Formula, Space group, Method, Plasma frequency [eV]
Y₂MgAlCr₂, #13, ML-DFT (r2SCAN), 1.86